A fitted model's guesses for possibly hypothetical materials (not first-principles results).

At the ML-r2SCANh level, RbAmW2O8 in C2/c (remark: without LO-TO splitting) shows a highest-frequency Γ mode without LO–TO splitting of 933 1/cm.
At the ML-r²SCAN level, KBiW2O8 in C2/c (remark: without LO-TO splitting) shows a highest-frequency Γ mode without LO–TO splitting of 931 1/cm.
At the ML-r²SCAN level, Sr2Ta2Te7 in Fd-3m (remark: without LO-TO splitting) shows a highest-frequency Γ mode without LO–TO splitting of 191 1/cm.
At the ML-r2SCAN+rVV10 level, C14H12N2O4S in P21 (remark: without LO-TO splitting) shows a highest-frequency Γ mode without LO–TO splitting of 3247 1/cm.
At the ML-r2SCAN+rVV10 level, Ta6TeSe2 in C2/m (remark: without LO-TO splitting) shows a highest-frequency Γ mode without LO–TO splitting of 238 1/cm.
According to ML-r2SCAN+U, YCo4Au3O12 in Im-3 (remark: without LO-TO splitting) has a highest-frequency Γ mode without LO–TO splitting of 686 1/cm.
According to ML-r²SCAN, CaGa4Bi2O10 in R-3 (remark: without LO-TO splitting) has a highest-frequency Γ mode without LO–TO splitting of 749 1/cm.
According to ML-r2SCAN+rVV10, Hg3In2S6 in R3 (remark: without LO-TO splitting) has a highest-frequency Γ mode without LO–TO splitting of 334 1/cm.
At the ML-r²SCAN level, Os7IrO16 in Immm (remark: without LO-TO splitting) shows a highest-frequency Γ mode without LO–TO splitting of 739 1/cm.
At the ML-r2SCANh level, MgTi6O13 in P-1 (remark: without LO-TO splitting) shows a highest-frequency Γ mode without LO–TO splitting of 844 1/cm.
At the ML-r²SCAN level, Hg2MnSnSe2O2 in C2 (remark: without LO-TO splitting) shows a highest-frequency Γ mode without LO–TO splitting of 551 1/cm.
At the ML-r²SCAN level, VN in I41md (remark: without LO-TO splitting) shows a highest-frequency Γ mode without LO–TO splitting of 667 1/cm.